# Surrogate-model predictions for possibly hypothetical materials (not simulated directly)

Q: What does ML-r2SCAN+rVV10 give for the Zn (10-10)/single-layer MoSe2 junction?
A: The unrelaxed separation energy per unit area is 0.43 J/m^2.

Q: What does ML-r2SCAN+rVV10 give for the Cu (111)/single-layer SnS junction?
A: The unrelaxed separation energy per unit area is 1.05 J/m^2.